Estimates, from a fitted model

For each compound: ML-estimated hardness [GPa]; ML-estimated room-temperature thermal conductivity [W/(m K)]; ML-estimated Debye temperature [K]; ML-estimated bulk modulus [GPa]
Mn₂.₁₅B₂Mo₀.₁Ir₄.₉: 6.7 11.7 310 266
SnH4NiVO4·H2O: 3.47 1.70 400 51
Na₂Bi₈I₄O₁₁: 1.93 0.81 180 40.5
Ge₀.₄Mo₃.₆: 8.4 24.7 420 255
Al0.96In0.04N: 16.9 35.0 890 203
FeIn2Te4: 1.70 1.67 170 29.3
Mg₂Co₅GaB₂ [P4/mbm]: 10.4 32.2 520 174
TmMoB₄ [Pbam]: 22.9 14.0 720 225
CeSn2Cu2: 3.27 18.0 250 79
Ge₃Pd₇: 4.12 20.1 260 161
Yb₀.₈Ho₀.₂: 0.319 1.33 120 19.0
Sb2Te2Pb2S3 [P-3m1]: 0.428 0.63 170 39.0
Fe₂P₃H₆C₂NO₁₁: 3.75 2.12 430 45.2
Nd₄Ni₂In₀.₇₇₂N₀.₁₉₃Ge₄: 4.78 5.2 290 89
CeEuCuSe₃: 1.99 1.21 220 50.1
Rh₇C₃: 6.9 18.0 380 249
SnSeO₃: 3.50 3.10 260 43.0
Sm₃BN: 5.9 14.6 300 87
Nb₄AlTa₃ [P6₃/mmc]: 7.4 11.3 290 188
Mo0.25Au0.75: 2.27 19.2 190 175
Sc₂CrS₄: 4.07 3.00 370 80